| Crystal | Space group | System | Theory | Remark | Result |
|---|---|---|---|---|---|
| elemental silver (Ag) | P6₃/mmc | single niobium impurity atom | ML-DFT (r2SCAN) | - | solution energy relative to the elemental solute 1.84 eV |
| amorphous Zn53Si40Sb7 oxide | - | - | ML-r2SCAN+rVV10 | a learned potential made the glass | density (d) 4.10 g/cm3 |
| ScVIr | Imma | (013) surface plane | ML-DFT (r2SCAN) | - | surface energy σ 2.40 J/m^2 |
| Sc₅CuSn₂Pt₇Rh₃ | I-4m2 | - | ML-DFT (r2SCAN) | - | unscreened plasma frequency 3.57 eV |
| Cu10Pd15Pt6Au9 | P21/m | - | ML-DFT (r2SCAN) | - | bulk resistivity at room temperature 9.4 μΩ cm |
| Pd₄O(PO₄)₂ | P-1 | - | ML-r2SCAN and HSE06 | - | static dielectric constant κ 8.7 |
| Tl(0001) on Si3N4(10−10) (β-silicon nitride structure) | - | - | ML-r2SCAN+rVV10 | this method failed a lab check | work of separation 1.14 J/m^2 |
| Fm-3m NiSi2(111) on P63/mmc SrAgP(0001) | - | - | ML-r2SCAN+rVV10 | this method failed a lab check | work of separation 1.11 J/m^2 |
| K₂SrVB₅O₁₂ | P2₁ | point defect Zr_B | ML-r2SCAN with HSE06 band edges | further charges may be stable | (0/−) acceptor level above the valence band 4.58 eV |
| LaCuTeSe | C2/c | - | ML-hybrid DFT (HSE06) | - | estimated bandgap 1.16 eV |
| Sr₅In₉ | R-3m | - | ML-DFT (r2SCAN) | - | unscreened plasma frequency 2.88 eV |
| In₂AsP(001) covered by NbNi₃ | - | - | ML-DFT (r2SCAN) | - | interfacial energy γ 0.58 J/m^2 |